ML-r2SCAN shifted to the HSE06 gap gives GeTaN3 (#8) a refractive index at 589 nm of 2.7. ML-r2SCAN+rVV10 predicts that cubic GeTe(110) deposited on B3 AgBr(111)B has a shortest interfacial contact distance of 2.7 Å.